Estimated by a model fitted to DFT

According to estimated HSE06, P migration by the interstitial mechanism in Y2O3 [Ia-3] (bixbyite, charge +5) has a migration barrier of 3.03 eV. According to ML-HSE06, fluorine in an interstitial position complexed with hafnium-site phosphorus in m-hafnium(IV) oxide (remark: shallow levels aren't counted) has a (-2/-4) charge transition level above the VBM of 5.31 eV. According to ML-predicted HSE06, potassium in an interstitial position complexed with tungsten-site aluminum in 2H-tungsten(IV) sulfide has a pair binding energy for (Al<sub>W</sub>-K<sub>i</sub>)<sup>-1</sup> from Al<sub>W</sub><sup>-2</sup> + K<sub>i</sub><sup>+1</sup> (isolated defects minus complex) of 1.06 eV. At the ML-predicted HSE06 level, potassium in an interstitial position complexed with silicon-site beryllium in low quartz (silicon(IV) oxide) (remark: shallow levels aren't counted) shows an acceptor ionization energy (0/-1) of 2.08 eV. According to ML-HSE06, beryllium-site indium complexed with beryllium-site calcium in wurtzite beryllium monoxide [P6<sub>3</sub>mc] has a pair binding energy for neutral defects (isolated defects minus complex) of 0.28 eV. At the estimated HSE06 level, Ti on Zr's site next to interstitial O in ZrSiO4 [I41/amd] (remark: shallow levels aren't counted) shows a (0/-2) charge transition level below the CBM of 3.33 eV. At the ML-predicted HSE06 level, a hafnium-site vacancy complexed with silicon-site strontium in zircon-type hafnium(IV) silicate (remark: shallow levels aren't counted) shows a (-3/-4) charge transition level below the CBM of 4.35 eV. At the ML-predicted HSE06 level, carbon in an interstitial position complexed with indium-site hafnium in bixbyite diindium trioxide (remark: shallow levels aren't counted) shows a (+5/+3) charge transition level above the VBM of 1.29 eV. At the ML-predicted HSE06 level, carbon in an interstitial position complexed with oxygen-site fluorine in monoclinic gallium sesquioxide (remark: shallow levels aren't counted) shows a (+1/-1) charge transition level above the VBM of 4.14 eV. At the ML-estimated HSE06 level, diffusion of interstitial tantalum in ordered ferroelectric hafnium zirconate [Pc] (doubly positive) shows a migration barrier of 2.38 eV. At the surrogate HSE06 level, carbon in an interstitial position complexed with arsenic-site selenium in cubic boron monoarsenide [F-43m] shows a pair binding energy for (Se<sub>As</sub>-C<sub>i</sub>)<sup>+1</sup> from Se<sub>As</sub><sup>+1</sup> + C<sub>i</sub><sup>0</sup> (isolated defects minus complex) of 0.47 eV. According to surrogate r2SCAN, Sn migration by the vacancy mechanism in SiC [F-43m] (3C, on Si's site, paired with a vacancy of Si, charge 0) has a migration barrier of 5.57 eV. At the ML-estimated HSE06 level, scandium-site lithium complexed with scandium-site gallium in cubic scandium sesquioxide shows a pair binding energy for (Ga<sub>Sc</sub>-Li<sub>Sc</sub>)<sup>+1</sup> from Ga<sub>Sc</sub><sup>0</sup> + Li<sub>Sc</sub><sup>+1</sup> (isolated defects minus complex) of 0.59 eV. At the ML-HSE06 level, silicon-site tin complexed with silicon-site lithium in sinoite (disilicon dinitride oxide) shows a pair binding energy for (Li<sub>Si</sub>-Sn<sub>Si</sub>)<sup>-3</sup> from Li<sub>Si</sub><sup>-3</sup> + Sn<sub>Si</sub><sup>0</sup> (isolated defects minus complex) of 0.25 eV. At the estimated HSE06 level, diffusion of interstitial lutetium in θ-aluminum(III) oxide [C2/m] (triply positive) shows a migration barrier of 1.54 eV. At the ML-HSE06 level, B on La's site next to Re on Al's site in rhombohedral LaAlO3 [R-3c] shows a pair binding energy for (B<sub>La</sub>-Re<sub>Al</sub>)<sup>+1</sup> from B<sub>La</sub><sup>0</sup> + Re<sub>Al</sub><sup>+1</sup> (isolated defects minus complex) of 0.73 eV. At the surrogate r2SCAN level, In migration by the interstitial mechanism in Y3Al5O12 [Ia-3d] (garnet, charge +1) shows a migration barrier of 0.67 eV. According to ML-predicted r2SCAN, diffusion of interstitial strontium in wurtzite zinc monoxide [P6<sub>3</sub>mc] (doubly positive) has a migration barrier of 0.66 eV. At the ML-estimated r2SCAN level, the nitrogen–vacancy pair moving on the oxygen sublattice in tetragonal zirconium(IV) oxide [P4<sub>2</sub>/nmc] (singly positive) shows a migration barrier of 1.13 eV. According to estimated HSE06, oxygen-site tellurium complexed with tin-site magnesium in rutile tin(IV) oxide (remark: shallow levels aren't counted) has a (-1/-2) charge transition level above the VBM of 2.36 eV. At the ML-HSE06 level, zinc-site scandium complexed with gallium-site rhenium in indium gallium zinc oxide (InGaZnO<sub>4</sub>) [P2/m] (ordered alloy) shows a pair binding energy for (Re<sub>Ga</sub>-Sc<sub>Zn</sub>)<sup>+4</sup> from Re<sub>Ga</sub><sup>+3</sup> + Sc<sub>Zn</sub><sup>+1</sup> (isolated defects minus complex) of -0.82 eV. At the estimated r2SCAN level, diffusion of interstitial titanium in zincblende cadmium(II) telluride [F-43m] (doubly positive) shows a migration barrier of 1.01 eV. At the estimated HSE06 level, tin-site titanium complexed with tin-site barium in α-tin(II) oxide shows a pair binding energy for (Ba<sub>Sn</sub>-Ti<sub>Sn</sub>)<sup>0</sup> from Ba<sub>Sn</sub><sup>0</sup> + Ti<sub>Sn</sub><sup>0</sup> (isolated defects minus complex) of 0.05 eV. According to ML-HSE06, iron in an interstitial position complexed with substitutional gold in cubic diamond (carbon) has a pair binding energy for (Au<sub>C</sub>-Fe<sub>i</sub>)<sup>+1</sup> from Au<sub>C</sub><sup>0</sup> + Fe<sub>i</sub><sup>+1</sup> (isolated defects minus complex) of 3.43 eV. According to ML-HSE06, germanium-site yttrium complexed with germanium-site magnesium in alpha-quartz germanium(IV) oxide [P3<sub>1</sub>21] has a pair binding energy for (Mg<sub>Ge</sub>-Y<sub>Ge</sub>)<sup>0</sup> from Mg<sub>Ge</sub><sup>0</sup> + Y<sub>Ge</sub><sup>0</sup> (isolated defects minus complex) of 2.2 eV. At the estimated HSE06 level, C on N's site next to Ca on Ga's site in wurtzite GaN [P63mc] (remark: shallow levels aren't counted) shows a (-1/-2) charge transition level below the CBM of 0.83 eV. According to estimated HSE06, S on As's site next to interstitial N in zinc-blende GaAs [F-43m] has a pair binding energy for Fermi energy at the conduction band edge (isolated defects minus complex) of 0.88 eV. At the estimated HSE06 level, an indium-site vacancy complexed with indium-site lanthanum in CuAu-type InGaAs<sub>2</sub> (ordered alloy) (remark: shallow levels aren't counted) shows an acceptor ionization energy (0/-1) of 0.14 eV. According to ML-estimated HSE06, manganese in an interstitial position complexed with a boron-site vacancy in c-boron nitride (remark: shallow levels aren't counted) has a (+2/+1) charge transition level above the VBM of 1.08 eV. At the ML-estimated HSE06 level, manganese in an interstitial position complexed with substitutional zinc in diamond cubic elemental silicon [Fd-3m] shows a pair binding energy for Fermi energy at mid-gap (isolated defects minus complex) of 2.01 eV. At the surrogate HSE06 level, carbon in an interstitial position complexed with substitutional sulfur in diamond-cubic germanium [Fd-3m] (remark: shallow levels aren't counted) shows a (+1/0) charge transition level above the VBM of 0.01 eV. At the ML-estimated HSE06 level, chromium in an interstitial position complexed with antisite silicon on the nitrogen sublattice in beta-trisilicon tetranitride shows a pair binding energy for neutral defects (isolated defects minus complex) of 2.88 eV.